Values estimated by a neural network for real and hypothetical materials.

When the silver self-interstitial (Ag_i) in BaAgP [P-62m] (under the most favorable growth conditions for the defect) is calculated with ML-r²SCAN with HSE06 band edges (remark: further charges may be stable), the formation energy at the VBM for charge state 0 is 2.46 eV.